Rough figures, taken from calculations and perturbed at random

At the approximate HSE06 level, Al replacing a Hf atom next to Lu at a Hf site in monoclinic HfO2 shows a binding energy (positive if they attract) (Fermi level at the conduction band's bottom) of -0.36 eV. At the approximate HSE06 level, a nearest-neighbor pair of substitutional O on the C sublattice and Ga at a Si site in 4H-SiC (P63mc) shows a binding energy (positive if they attract) (Ga_Si(-1) + O_C(0) → Ga_Si–O_C(-1)) of 0.26 eV.